# Learned estimates of DFT results (not simulated directly)

When SrGeAs2 (space group C2/c) is calculated with ML-HSE06, the predicted bandgap energy is 1.14 eV.